Estimated by a model fitted to DFT

We ran ML-predicted HSE06 on Li on the Mg sublattice and a single P atom replacing O side by side in rock-salt MgO (remark: shallow levels aren't counted) and found that its location of ε(-1/-2) above the valence band edge is 3.6 eV.

We ran ML-predicted HSE06 on a single Cu interstitial adjacent to one Na atom in an interstitial position in monoclinic ZrO2 in P21/c (remark: shallow levels aren't counted) and found that its transition level above valence band (+4/+3) is 0.42 eV.

When the As_Si-Na_Si pair in α-quartz SiO2 is calculated with surrogate HSE06 (remark: shallow levels aren't counted), the (+2/+1) level measured from the valence band maximum is 0.52 eV.

We ran ML-HSE06 on the Sn_La-Na_i complex in hexagonal La2O3 in P-3m1 (remark: shallow levels aren't counted) and found that its transition level for +2/0 relative to the VBM is 3.51 eV.